Estimated by a model fitted to DFT

formula; theory; remark; work of separation [J/m2]
orthorhombic ZnSb(010) with a hexagonal Hf(0001) overlayer; ML-estimated r2SCAN+rVV10; this method failed a lab check: work of separation; 2.38
Co(0001) on ScB2(10−11) (aluminium diboride structure); ML-estimated r2SCAN+rVV10; this method has passed no lab check, and failed one on pairs that react; 3.95
ScN(001) (rock salt type) covered by Al(001); ML-estimated r2SCAN+rVV10; this method failed its lab check; 1.1
orthorhombic SrH2(011) with a hexagonal YB2(10-11) overlayer; ML-estimated r2SCAN+rVV10; this method failed a lab check: work of separation; 1.28
tetragonal PbBrF(001) with a cubic Y2C3(100) overlayer; ML-estimated r2SCAN+rVV10; this method failed a lab check: work of separation; 1.07
SrO-terminated SrTiO3(001) (cubic perovskite type) covered by Au(001); ML-estimated r2SCAN+rVV10; this method failed a lab check: a work of adhesion's change between two substrates; 0.85
I41/amd ZrSiO4(110) on Pna21 BeSiN2(100); ML-estimated r2SCAN+rVV10; -; 1.06
rhombohedral Ba2NF(01-12) with a tetragonal Ga2Te5(100) overlayer; ML-estimated r2SCAN+rVV10; -; 0.59
Ti-terminated Ti3SiC2(0001) (312 MAX type) covered by Co(0001); ML-estimated r2SCAN+rVV10; this method has passed no lab check, and failed one on pairs that react; 4.85
Pnma TiSi(110) on I-42d SiO2(110); ML-estimated r2SCAN+rVV10; this method failed a lab check: work of separation; 1.74
Sr2TiO4(001) (K2NiF4 type) covered by AgMg(110); ML-estimated r2SCAN+rVV10; this method failed a lab check: a work of adhesion's change between two substrates; 0.95
I4/mmm MoSi2(101) on P63/mmc SrCuAs(10-10); ML-estimated r2SCAN+rVV10; this method failed a lab check: work of separation; 1.56
P63/mmc Tm(10-11) on Pm-3n Cr3Si(100); ML-estimated r2SCAN+rVV10; -; 3.55
orthorhombic In4Se3(100) with a rhombohedral NaTmS2(10-14) overlayer; ML-estimated r2SCAN+rVV10; -; 0.87
Fm-3m Pb(111) on P4/mmm FeNi(001); ML-estimated r2SCAN+rVV10; -; 2.41
cubic DyH2(111) with a trigonal ZrTe2(0001) overlayer; ML-estimated r2SCAN+rVV10; -; 0.98
orthorhombic Rh2S3(100) with a cubic Rh(100) overlayer; ML-estimated r2SCAN+rVV10; this method failed a lab check: work of separation; 2.87
rhombohedral NaNO3(10-14) with a tetragonal NbGa3(112) overlayer; ML-estimated r2SCAN+rVV10; this method failed a lab check: work of separation; 0.53
cubic LaB6(111) with a tetragonal Ta2Si(112) overlayer; ML-estimated r2SCAN+rVV10; -; 2.88
Pm-3m PaIr3(100) on I-42d CdSnP2(100); ML-estimated r2SCAN+rVV10; this method failed a lab check: work of separation; 3.44
trigonal CaI2(0001) with a W(111) (Im-3m) overlayer; ML-estimated r2SCAN+rVV10; this method failed a lab check: work of separation; 0.5
rhombohedral Bi(0001) with a cubic PrH2(110) overlayer; ML-estimated r2SCAN+rVV10; -; 0.97
cubic LaMg3(111) with an orthorhombic CoB(001) overlayer; ML-estimated r2SCAN+rVV10; -; 3.18
Fm-3m HfN(100) on P-3m1 Ta2C(0001); ML-estimated r2SCAN+rVV10; -; 2.96
I4/mcm Mo5Si3(100) on I41/a ZrGeO4(001); ML-estimated r2SCAN+rVV10; this method failed a lab check: work of separation; 1.6
rhombohedral LaSb5O12(10-14) with an orthorhombic BaMgF4(010) overlayer; ML-estimated r2SCAN+rVV10; -; 0.45
tetragonal RbAgO(110) with an orthorhombic TaB(010) overlayer; ML-estimated r2SCAN+rVV10; this method failed a lab check: work of separation; 2.42
tetragonal HfO2(001) with a cubic ZrRh3(100) overlayer; ML-estimated r2SCAN+rVV10; this method failed a lab check: work of separation; 2.23
orthorhombic PdGe(011) with a tetragonal MnAl(001) overlayer; ML-estimated r2SCAN+rVV10; -; 2.73
cubic Al(111) with an orthorhombic YSi(001) overlayer; ML-estimated r2SCAN+rVV10; -; 1.74
tetragonal Hf3Si2(100) with a tetragonal FePt(101) overlayer; ML-estimated r2SCAN+rVV10; -; 3.74
C2/m NbTe2(20-1) on R-3 ScCl3(0001); ML-estimated r2SCAN+rVV10; this method failed a lab check: work of separation; 0.22